Machine-learning estimates, not calculations

sinoite (disilicon dinitride oxide), N-Ba pair (N_O–Ba_Si) / estimated HSE06 / Eb (Ba_Si^-1 + N_O^0 → (Ba_Si–N_O)^-1, > 0 is attractive): 1.3 eV
3C-SiC (F-43m), B on C's site next to vanadium (V, which isn't a vacancy) on Si's site / estimated HSE06 / Eb (B_C^-1 + vanadium_Si^+1 → (B_C–vanadium_Si)^0, > 0 is attractive): 1.01 eV
w-aluminium nitride, Sc-Fe pair (Sc_Al–Fe_Al) / ML-predicted HSE06 / Eb (Fe_Al^+1 + Sc_Al^0 → (Fe_Al–Sc_Al)^+1, > 0 is attractive): 0.12 eV
monoclinic ZrO2 (P21/c), Ba on Zr's site next to Nb on Zr's site / ML-HSE06 / Eb (Ba_Zr^-2 + Nb_Zr^0 → (Ba_Zr–Nb_Zr)^-2, > 0 is attractive): 0.2 eV
α-quartz germanium oxide, I-As pair (I_O–As_Ge) / ML-predicted HSE06 / Eb (As_Ge^-1 + I_O^+1 → (As_Ge–I_O)^0, > 0 is attractive): 2.18 eV
2H-tungsten(IV) selenide (P63/mmc), Mo-Cu pair (Mo_W–Cu_W) / estimated HSE06 / Eb (Cu_W^0 + Mo_W^0 → (Cu_W–Mo_W)^0, > 0 is attractive): -0.01 eV
Y2O3 (Ia-3), Co migration by the interstitial mechanism, bixbyite, charge +2 / estimated r2SCAN / migration barrier: 1.08 eV
CuAu-I ordered InGaAs2, Re-F pair (Re_Ga–F_As), alloy with ordered site occupancy / estimated HSE06 (remark: shallow levels aren't counted) / (+2/0) CTL above the VBM: 0.41 eV
alpha-gallium(III) nitride, Na-C pair (Na_i–C_N) / ML-HSE06 / Eb (Fermi level at the conduction band minimum, > 0 is attractive): 0.65 eV
Cu2O (Pn-3m), Zn on Cu's site next to interstitial Mn / ML-HSE06 / Eb (Zn_Cu^0 + Mn_i^0 → (Zn_Cu–Mn_i)^0, > 0 is attractive): 0.91 eV
2H-molybdenum(IV) sulfide (P63/mmc), Cl-vacancy pair (Cl_i–Va_Mo) / estimated HSE06 / Eb (Va_Mo^-2 + Cl_i^0 → (Va_Mo–Cl_i)^-2, > 0 is attractive): 2.32 eV
rutile titania, Ge-C pair (Ge_Ti–C_Ti) / ML-estimated HSE06 (remark: shallow levels aren't counted) / (+2/+1) CTL above the VBM: 0.38 eV